# Values estimated by a neural network for real and hypothetical materials

At the ML-r2SCAN meta-GGA level, Sc6Pd8Sb3 (space group P3m1) shows a shear modulus of 37.7 GPa.
At the ML-r2SCAN+rVV10 level, tetragonal HgLi₂Br₄ (space group I-4, No. 82) shows an effective mass of holes of 2.31 mₑ.
At the ML-r2SCAN+rVV10 level, rhombohedral SrCs₆Cl₈ (space group R-3, No. 148) shows an effective mass of holes of 12.8 mₑ.
According to ML-HSE06 hybrid DFT, nitrogen on the boron site in orthorhombic Ca₃BN₃ (space group Fddd, No. 70) (remark: further charges may be stable) has a charge-state transition level (0/-) referenced to the VBM of 1.77 eV.
At the ML-r2SCAN meta-GGA level, a (001) slab of orthorhombic RhNaSi (space group Pnma, No. 62) shows a WF of 2.61 eV.
At the ML-r2SCAN+rVV10 level, I4/mmm OsAl₂ (110) on P6₃/mmc Sc₂O₂S (0001) (remark: this method failed a lab check) shows a work of separation W_sep of 1.14 J/m^2.
According to ML-r2SCAN meta-GGA, RbSO3F (space group P-3m1) has an enthalpy of formation of -1.95 eV atom⁻¹.
At the ML-r2SCAN meta-GGA level, Sr2Zn3Bi2 (space group P63/m) shows an estimated energy band gap of 0.00 eV.
At the ML model of a dielectric-dependent hybrid+SOC level, the β-In₀.₅Al₀.₅GaO₃–β-Ga₂O₃ heterointerface, pseudomorphic on β-Al₀.₇₅Ga₁.₂₅O₃(−201) (remark: this method failed a lab check) shows a conduction band step from the first layer to the second layer of -0.01 eV.
At the ML-r2SCAN+U and HSE06 level, NiSiF6 (space group R-3) shows a high-frequency dielectric constant of 2.11.
At the ML-r2SCAN meta-GGA level, amorphous Co56Y27Fe17 (remark: a learned potential made the glass; the modulus is about 15% above a fully relaxed glass's) shows an E of 83 GPa.
According to ML-HSE06+SOC, the AlP₀.₅As₀.₅–AlP heterointerface, pseudomorphic on AlAs₀.₅P₀.₅(001) (remark: this method failed a lab check) has a conduction band step from the first layer to the second layer of -0.21 eV.
According to ML-r2SCAN+rVV10 with HSE06 band edges, P6/mmm ZrB₂ (11-20)/Pnma Ca₂Si (001) (remark: this method failed a lab check) has a Schottky barrier to the conduction band of 0.49 eV.
According to ML-r2SCAN meta-GGA, Y4Mg5Co2 (space group P2/m) has a Drude plasma frequency of 2.69 eV.
According to ML-r2SCAN meta-GGA, amorphous B57Ta23Ge20 oxide (remark: a learned potential made the glass) has a low-frequency dielectric constant of 6.89.
At the ML-r2SCAN meta-GGA level, the W host with N solute at T = 750 K shows a Gibbs energy of GB segregation of -2.80 eV.
According to ML-r2SCAN and r2SCAN+rVV10, Cs2SnCl6 (space group P21/c) has a high-frequency dielectric constant of 2.82.
According to ML-r2SCAN+rVV10, amorphous 37.6In₂O₃–49.6SiO₂–12.8Ga₂O₃ (mol%) (remark: a learned potential made the glass) has an E of 92 GPa.
At the ML-r2SCAN+rVV10 level, hexagonal C₃H₁₀MgBr₃N (space group P6₃/mmc, No. 194) shows an estimated energy band gap of 5.10 eV.
According to ML-r2SCAN meta-GGA, tetragonal TiAs₂O₄ (space group P4₂/mbc, No. 135) has a bulk modulus B_0 of 75 GPa.
According to ML-HSE06 hybrid DFT, monoclinic C₁₃H₁₃NO₃S (space group P2₁, No. 4) has an estimated energy band gap of 4.53 eV.
At the ML-r2SCAN+rVV10 level, Al₃₈Zr₆₂ glass (2.061 g/cc) (remark: a learned potential made the glass) shows an E of 100 GPa.
According to ML-HSE06 hybrid DFT, cubic Sc₂Be₅Ca₃O₁₁ (space group F-43m, No. 216) has a high-frequency dielectric constant of 3.19.
At the ML-r2SCAN meta-GGA level, the amorphous HfSiO₄–crystalline Ta₃HfN₄ interface, interfacial oxygen 7 nm⁻² (remark: a learned potential made the glass; this method failed a lab check) shows an effective metal work function of 5.14 eV.
At the ML model of a learned potential level, amorphous Ge₂₃As₂₈Si₁₁S₃₈ shows a mass density (ρ) of 3.32 g/cm³.
According to ML-r2SCAN meta-GGA, amorphous 44.1Al₂O₃–25.4Y₂O₃–20.3SiO₂–10.2HfO₂ (mol%) (remark: a learned potential made the glass) has a low-frequency dielectric constant of 11.4.
At the ML model of the study of adsorption in HSE06 (starting from r2SCAN's structures) level, a (210) slab of tetragonal Ga₄Au₄Cs (space group I4/m, No. 87) shows an energy of sulfur adsorption with the Heyd–Scuseria–Ernzerhof (HSE06) functional of -1.00 eV.
At the ML-r2SCAN and r2SCAN+rVV10 level, monoclinic Al₂Ag₂Te₃Se (space group C2, No. 5) shows a total (electronic + ionic) dielectric constant of 9.2.
At the ML-r2SCAN with hybrid band edges level, amorphous Al₀.₆Ga₀.₄O₁.₅/4H-SiC (remark: a learned potential made the glass; this method failed a lab check) shows a conduction band step from the semiconductor to the insulator of -0.03 eV.
According to ML-HSE06 hybrid DFT, orthorhombic AlGaSiO₄ (space group Pna2₁, No. 33) has an estimated energy band gap of 3.99 eV.
At the ML-r2SCAN+rVV10 level, monoclinic CH₃WNa₃Se₇P₂ (space group P2₁/m, No. 11) shows an effective mass of holes of 2.29 mₑ.
At the ML-r2SCAN meta-GGA level, the (151) surface of YNi4Sn (space group Cmmm) shows a specific surface energy of 1.67 J/m^2.